Machine-learning estimates, not calculations

Compound, Symmetry, System, Theory, Remark, Result
hexagonal BN, -, Mo on B's site next to interstitial Cr, ML-predicted HSE06, -, binding energy with the Fermi level at the conduction band's bottom 2.05 eV
zinc-blende GaAs, -, Li interstitial beside O at an As site, surrogate HSE06, -, defect-pair binding energy for O_As(-1) + Li_i(+1) → O_As–Li_i(0) 0.89 eV
Si-I, -, substitutional Ag on the Si site and the Pd-on-Si substitution on neighbouring sites, ML-HSE06, shallow levels aren't counted, ε(0/-1) − E_V 0.62 eV
HfO2, Pca21, "As hopping via vacancies, polar orthorhombic, on O's site, paired with a vacancy of O, charge -1", estimated HSE06, -, diffusion barrier 3.44 eV
anatase TiO2, -, interstitial Fe adjacent to the C_i defect, surrogate HSE06, shallow levels aren't counted, +2/+1 thermodynamic level (from VBM) 3.26 eV
beta-Si3N4, -, B_Si substitution paired with a N_Si substitution, estimated HSE06, shallow levels aren't counted, 0/-1 charge-state transition energy above the VBM 2.02 eV
zinc-blende GaSb, -, first-neighbour pair formed by an interstitial O atom and B occupying one Ga site, surrogate HSE06, -, E_B (neutral) 0.38 eV
GeO2, P3121, "C migration by the vacancy mechanism, α-quartz, on O's site, paired with a vacancy of O, charge +2", ML-HSE06, -, migration barrier 2.81 eV
low quartz (SiO2), -, B_Si-O_i complex, ML-HSE06, shallow levels aren't counted, transition level above valence band (+1/0) 1.23 eV
monoclinic ZrO2, -, one P atom in place of a host Zr atom and Ga occupying one Zr site on neighbouring sites, estimated HSE06, shallow levels aren't counted, CBM-referenced depth of ε(+2/+1) 4.68 eV
Si2N2O, Cmc21, "carbon migration by the interstitial mechanism, orthorhombic, charge 0", estimated HSE06, -, migration barrier 1.66 eV
bixbyite Y2O3, -, Co(i) carrying total charge 0, estimated r2SCAN, -, rate-limiting migration barrier 0.83 eV